According to ML-r²SCAN with HSE06 band edges, Sb on Co's site in Hf3Co2Cu2Sb4 in Pnma (remark: further charges may be stable) has a charge-state transition level (0/-1) referenced to the VBM of 0.58 eV.
At the ML-r²SCAN+rVV10 with HSE06 band edges level, Ni3N(0001) deposited on 4H SiC(10-10) (remark: this method failed a lab check) shows an n-type SBH of 1.79 eV.
At the ML-r²SCAN+rVV10 level, amorphous Ag19Si25S56 (at.%) (remark: a learned potential made the glass) shows a mass per unit volume of 3.42 g/cm^3.
At the ML-r²SCAN level, RhCdBa2O6 in Fm-3m, cubic shows an effective mass of holes of 2.48 m_e.
According to ML-r²SCAN, Ag2Sc6GeO in Fm-3m, cubic has a plasma energy ħω_p of 1.83 eV.
According to ML-r²SCAN, a (11-1)-oriented surface of Mo4Ni2Cu6Sr3P18 in Pm, monoclinic has a work function of 4.32 eV.
According to ML-r²SCAN, the interface between crystalline NbAlC2 and HfO2 (remark: a learned potential made the glass; this method failed a lab check) has an effective work function (EWF) of 3.66 eV.
At the ML-HSE06 level, Nb2HfS2 in I4mm, tetragonal shows a predicted energy band gap of 0.00 eV.
At the ML-r²SCAN with HSE06's shift level, amorphous Na20Sb42Te38 (at.%) (remark: a learned potential made the glass; this method failed a lab check) shows a predicted Eg (Tauc) of 0.72 eV.
According to ML-r²SCAN+rVV10, YCrO3(110) grown on PbSe(110) (remark: this method failed a lab check) has a work of separation (WoS) of 0.95 J/m².
At the ML-r²SCAN level, Sn3Au8Pd in Cmcm, orthorhombic shows a rigidity modulus of 18.9 GPa.
At the ML-r²SCAN level, Ni3Mg6Gd4S9O6 in P1, triclinic shows an optical dielectric constant of 6.02.
At the ML-r²SCAN+rVV10 level, the CoAl(110)–MgB-terminated MgB2(10−14) (aluminium diboride type) interface (remark: this method failed a lab check) shows an interfacial cleavage energy of 2.78 J/m².
At the ML-r²SCAN level, the Ti3Ir/F-terminated diamond(001) interface shows an interface energy E_int of -2.06 J/m².
According to ML-r²SCAN+U, Ga5MnBi3O14 in P-1, triclinic has an effective mass of holes of 5.2 m_e.
According to ML-r²SCAN, amorphous Ag5Ge7Sb16Se72 (at.%) (remark: a learned potential made the glass) has a low-frequency dielectric constant of 16.9.
According to ML-r²SCAN, a (201)-oriented surface of AlNpNd in Pnma, orthorhombic has a work function of 3.16 eV.
At the ML model of a learned potential level, amorphous Ga35S65 shows a density (d) of 3.09 g/cm^3.
According to ML-r²SCAN, Hg2Bi4S3NF7 in Pna21 has an effective mass of holes of 3.06 m_e.
According to ML-r²SCAN, a (11-21)-oriented surface of Ti3Fe8O18 in P3, trigonal has a surface formation energy of 1.12 J/m².
According to ML-HSE06 on a learned potential's paths, nitrogen vacancy diffusion in Pa3AsN4 in R-3m, rhombohedral (ion charge: -3, path: the easiest) has a migration barrier of 1.27 eV.
According to ML-r²SCAN, a (001)-oriented surface of Tl2Y5O2 in Imma, orthorhombic has a surface formation energy of 0.97 J/m².
According to ML-HSE06 + spin-orbit coupling, the junction between Zn0.1875Mg0.8125Te and Hg0.125Mg0.875Se0.375Te0.625, coherently strained to (001)-oriented MgSe0.375Te0.625 (remark: this method failed a lab check) has a VBO (first layer − the second layer) of 0.14 eV.
According to ML-r²SCAN, the amorphous SiO2/HfO2 interface modified by an oxide layer of 75 at.% Mo and 25 at.% Ag on a cation basis (remark: a learned potential made the glass; this method failed a lab check; the HfO2 is largely crystalline) has a threshold voltage shift of -0.510 V.